# Output of a DFT surrogate for possibly hypothetical materials

With ML-r²SCAN, we obtain for SrGePdI4O14 (P-1) a hole mass of 14.2 m_e.
With ML-r2SCAN with HSE06's shift, we obtain for glassy Y–As–Se (28 at.% Y, 41 at.% As and 31 at.% Se) (remark: a learned potential made the glass; this method failed a lab check) an estimated Tauc gap of 1.73 eV.